Task: estimate the ML-r2SCAN result for AuZnF<sub>6</sub> in P-1, no. 2.
Answer: hole effective mass m<sub>p</sub>* 7 m0